crystal; theory; energy per unit interface area [J/m^2]
interface between GdSi and AlSb(001); ML-r2SCAN; 0.22
ErZn12 on SiGe(001); ML-r2SCAN; 0.84
interface between YPd3 and CdTe(001); ML-r2SCAN; 0.25
interface between Mo3Ga and ZnSe(001); ML-r2SCAN; 1.55
interface between LaGa2 and Si(100), with Pt segregated at the interface; ML-r2SCAN; 0.16
interface between Ti5Si3 and ZnTe(110); ML-r2SCAN; 1.03
Nb2AlC on ZnS(110); ML-r2SCAN; 0.06
LaC2 on In2AsP(001); ML-r2SCAN; -0.58
interface between WP2 and AlN(10-10); ML-r2SCAN; 2.46
ErH2 on AlGaAs2(110); ML-r2SCAN; 0.22
Ca5Ag3 on 4H-SiC(0001); ML-r2SCAN; 1.44
interface between Ru2Si and InP(110); ML-r2SCAN; 0.79
interface between MgIr2 and β-Ga2O3(100); ML-r2SCAN; -0.21
interface between NbS and BAs(110); ML-r2SCAN; 0.61
Sc5Si3 on AlGaN2(000-1); ML-r2SCAN; -0.58
interface between Mo2C and InGaAs2(001); ML-r2SCAN; 1.57
interface between Nb3Au and AlGaN2(000-1); ML-r2SCAN; 0.59
interface between V3Si and β-Ga2O3(001); ML-r2SCAN; 0.16
interface between HfPt3 and Ge(111); ML-r2SCAN; 0.93
interface between Nb3Ir and GaP(100); ML-r2SCAN; 0.68
MgCu2 on Si(110), with segregated B; ML-r2SCAN; 0.79
interface between V3Pd and InP(110); ML-r2SCAN; 0.21
interface between V2AlC and InGaAs2(001); ML-r2SCAN; 0.68
Sb on F-terminated diamond(001); ML-r2SCAN; -3.24
interface between TiCu2Al and InAs(100); ML-r2SCAN; 0.77
interface between Sr5Ge3 and c-BN(001); ML-r2SCAN; 3.65
interface between CuS2 and Si(111), with S segregated at the interface; ML-r2SCAN; -0.48
interface between YPb2 and SiGe(100); ML-r2SCAN; 0.24
interface between Ir and ZnO(0001); ML-r2SCAN; 2.38
interface between GdSi and Ge(100); ML-r2SCAN; -0.06
YRh2 on H-terminated diamond(001); ML-r2SCAN; 1.76
PtBi on InAs(001); ML-r2SCAN; 0.55